# Learned estimates of DFT results for possibly hypothetical materials (not first-principles results)

Q: What does an ML model of the study of a defect (r²SCAN, against HSE06's band edges) give for H at an interstitial site in cubic Mg2C (magnesium methanide) (space group Fm-3m) (remark: further charges may be stable)?
A: The formation energy of the defect with the Fermi level at mid-gap, under growth conditions that favour it is 0.70 eV.

Task: estimate the ML-r2SCAN result for monoclinic Nb2Mo2O11 (space group C2/m) (remark: without LO-TO splitting).
Answer: highest phonon wavenumber at q = 0 (without LO–TO splitting) 1017 cm^-1

Task: estimate the ML-r2SCAN result for trigonal YAgS2 (space group P3m1).
Answer: K0 67 GPa

Q: What does ML-r2SCAN give for MgO-Al2O3-SiO2-TiO2 glass (molar ratio 50:13.6:18.2:18.2) (remark: a learned potential made the glass)?
A: The estimated bandgap energy with band tails included is 3.43 eV.

Task: estimate the ML-r²SCAN with HSE06's shift result for Si0.93B0.07O1.77N0.13 glass (remark: a learned potential made the glass; this method failed a lab check).
Answer: estimated optical band gap (Tauc) 6.95 eV

Task: estimate the ML-r2SCAN result for tetragonal FeRhPdAu (space group I-4m2).
Answer: ΔEf -0.08 eV per atom

Q: What does ML-r2SCAN give for PdB4 (space group Pnnm)?
A: The average linear thermal expansion coefficient at 300 K is 6.5 ppm/°C.

Q: What does ML-r2SCAN give for YTaNb4 (space group C2/m)?
A: The K0 is 128 GPa.

Q: What does ML-r²SCAN with HSE06's shift give for Si0.84B0.16O0.92N0.67 glass (remark: a learned potential made the glass; this method failed a lab check)?
A: The estimated optical band gap (Tauc) is 5.21 eV.

Task: estimate the ML-r2SCAN result for orthorhombic Hf2Zr3B6 (space group Cmmm).
Answer: elastic shear modulus 168 GPa

Task: estimate the ML-r²SCAN+rVV10 result for amorphous Hf51Ca39Na10 oxide (remark: a learned potential made the glass).
Answer: formation energy -3.47 eV per atom

Task: estimate the ML-r2SCAN result for a Mg3Ga electrode on a-HfSiO4 (remark: a learned potential made the glass).
Answer: unrelaxed work of separation 1.35 J m-2